Surrogate-model predictions for known or invented materials (not calculations)

With ML-r²SCAN+U, we obtain for NaMn$_2$Mo$_2$N$_{10}$Br$_3$ (C2/m) an effective mass of electrons of 4.0 m₀.
Calculations on NaHgBiF6 (Cm) with ML-r2SCAN meta-GGA yield an effective mass of electrons of 1.20 m₀.
Calculations on K$_3$Ag$_3$As$_2$ (R$\bar{3}$m) with ML-r²SCAN+rVV10 yield an effective mass of electrons of 0.32 m₀.
Calculations on Bi2RuMnO6 (C2/c) with ML-r²SCAN+U, without spin-orbit coupling, over all directions yield an effective mass of electrons of 2.37 m₀.